# Properties predicted by machine learning for materials that may not exist

| compound | symmetry | theory | stiffness matrix element C13 [GPa] |
|---|---|---|---|
| Ti2NiPtCu2Fe2 | P-4m2 | ML-DFT-r2SCAN | 156 |
| Sc3Rh2PdZnAl2 | Amm2 | ML-DFT-r2SCAN | 111 |
| Ge8 Pd3 | C2/m | ML-DFT-r2SCAN | 67 |
| In1 Ta2 Te6 | C2/m | ML-r2SCAN+rVV10 | 18 |
| FeIn2MoO6 | R3 | ML-r2SCAN+U | 127 |
| Ba1 Mg2 Si2 Sr1 | P2₁/c | ML-DFT-r2SCAN | 21 |
| Hf6 Pd1 Sn2 | P6̄2m | ML-DFT-r2SCAN | 101 |
| Al7 Pt2 Si3 V1 | Pmn2₁ | ML-DFT-r2SCAN | 75 |
| O3 S1 V3 | Cm | ML-DFT-r2SCAN | 98 |
| Eu20 Li1 Na7 O32 | C2/m | ML-DFT-r2SCAN | 68 |
| Ni1 Pt6 Rh2 | C2/m | ML-DFT-r2SCAN | 181 |
| Y2Pd3FeAl4 | P-3m1 | ML-DFT-r2SCAN | 86 |
| Au1 Ta1 Te4 | Pm | ML-r2SCAN+rVV10 | 17 |
| Hf2 Ni9 Si6 Ti1 | P2₁/c | ML-DFT-r2SCAN | 138 |
| Au2 Ca1 Ni2 Zn2 | R3̄m | ML-DFT-r2SCAN | 63 |
| La2 S1 Se2 | Cmc2₁ | ML-r2SCAN+rVV10 | 45 |
| Y2RhIr3Au4 | P-4m2 | ML-DFT-r2SCAN | 134 |
| Ca1 N2 Zn1 | P1̄ | ML-DFT-r2SCAN | 51 |
| B1 H1 K1 O9 P2 Sc1 | P1̄ | ML-DFT-r2SCAN | 35 |
| La1 Pd4 Pt2 | Pnma | ML-DFT-r2SCAN | 120 |
| Al3 Rh1 Sc1 Sn2 Y2 | Amm2 | ML-DFT-r2SCAN | 54 |
| HfV2C | Cmcm | ML-DFT-r2SCAN | 131 |
| B2 La1 Ni1 Rh1 | I4̄m2 | ML-DFT-r2SCAN | 86 |
| Cr1 Ge3 Ta2 | R3̄m | ML-DFT-r2SCAN | 79 |
| Hf7S12 | P-1 | ML-DFT-r2SCAN | 34 |
| lutetium chromite | Cc | ML-r2SCAN+U | 129 |
| Ce1 O16 Po4 Th2 Zr1 | P1 | ML-DFT-r2SCAN | 64 |
| Ag5 Ba1 La1 Pt5 | Pmmm | ML-DFT-r2SCAN | 88 |
| majindeite (Mg₂Mo₃O₈) | - | ML-r2SCAN+U and HSE06 | 99 |
| As1 O1 Sb1 Sr4 | I4mm | ML-DFT-r2SCAN | 25 |
| Bi2 Ca2 Pd3 | C2/m | ML-DFT-r2SCAN | 48 |
| AlH₁₃C₃N₈F₇ | P1̄ | ML-r2SCAN+rVV10 | 20 |